{"formula": "PtZn contact to GaAs(100)", "xc": "ML-r2SCAN with HSE06 band edges", "remark": "this method failed a lab check", "electron barrier height [eV]": 0.63}
{"formula": "In7Zr8SbB16", "sg": "I-42m", "xc": "ML-r2SCANh", "predicted VBM–CBM gap [eV]": 0.00}